Approximate values: calculated results with some random noise added.

System: WSTe on PdSe2; functional: approximate r²SCAN+rVV10 with HSE06 band edges; electron barrier from the lower sheet into the upper: about 0.72 eV.
Going by approximate DFT-HSE06, the transition level above valence band (0/-1) for In on Hf's site next to Si on Hf's site in monoclinic HfO2 (P21/c) should be 0.89 eV.
The approximate DFT-HSE06 energy relative to the main interface site (in place of Ge, in the interior of Ge) for N in place of Ge or Si at the interface of Ge on Si(110) (1.59×10¹⁴ per cm²) (remark: another sort of site lies lower) is about 0.6 eV.
Next is Cl_i migration in ZnSe (zinc selenide) (F-43m, cubic, zinc-blende, q=-1), where approximate DFT-HSE06 puts the migration barrier (in all three dimensions) at 1.0 eV.
Entry for a sulfur-for-oxygen substitution adjacent to a hafnium-for-gallium substitution in beta-gallium oxide: approximate DFT-HSE06 transition level below conduction band (+3/+1) = 2.3 eV.
In the approximate DFT-HSE06 description of a vacant carbon site adjacent to a magnesium-for-silicon substitution in 4H-silicon carbide, the binding energy (positive if they attract) (Mg_Si(-2) + v_C(+1) → Mg_Si–v_C(-1)) is 2.85 eV.
For a substitutional sulfur atom adjacent to a substitutional aluminum atom in germanium-I, the lowest energy found relative to the nearest pair (charge +1, 4.01 Å apart) at the approximate DFT-r2SCAN level of theory is about 0.57 eV.
Approximate DFT-r2SCAN puts the solute-vacancy binding energy (positive if they attract) for vacancy-mediated gallium diffusion on the molybdenum sublattice in Mo (molybdenum) (Im-3m, cubic, bcc) at 0.26 eV.
The migration barrier (along [0 0 1]) obtained with approximate DFT-r2SCAN for Pt migration by the interstitial mechanism in SiO2 (P3221, α-quartz, charge +2) is about 0.9 eV.
The approximate DFT-r2SCAN functional places the migration barrier (in all three dimensions) for Zn migration by the interstitial mechanism in Cu2O (Pn-3m, cuprite, charge +2) (remark: In r2SCAN a form with the displaced host atom further from the guest, or the host further rearranged, lies up to 0.1 eV below the lowest compact form; The lowest form's or the saddle's largest moves, in the smaller cell and then in HSE06, add up to over 0.8 Å, so HSE06's value is less sure) at about 0.36 eV.
For Al- or Ga-site Mg at the AlAs-on-GaAs(001) interface (1.56×10¹⁴ per cm²), the approximate DFT-r2SCAN energy relative to the main interface site (in place of Ga, in the eighth atomic layer of GaAs) is about 0.0 eV.
For a fluorine-for-oxygen substitution adjacent to an aluminum-for-zinc substitution in B4 zinc oxide, the lowest energy found relative to the nearest pair (charge +2, 3.23 Å apart) expected from approximate DFT-r2SCAN is about -0.34 eV.
The work of separation that approximate r²SCAN+rVV10 assigns to the X2 oxyorthosilicate-structured Y2SiO5 (001)–CuPd (110) interface (remark: this method failed a lab check: a work of adhesion's change between two substrates) is about 1.2 J/m².
Approximate DFT-r2SCAN predicts the upper bound on the migration barrier (within the (0 0 1) plane) for P_i migration in InGaZnO4 (IGZO) (P2/m, monoclinic, ordered crystalline, q=+5) (remark: In r2SCAN a form with the displaced host atom further from the guest, or the host further rearranged, lies up to 0.3 eV below the lowest compact form) to be 2.78 eV.
